Q: What does ML-r2SCAN+rVV10 give for monolayer phosphorene on Mo(110)?
A: The energy per unit area to separate the interface into unrelaxed slabs is 4.8 J/m².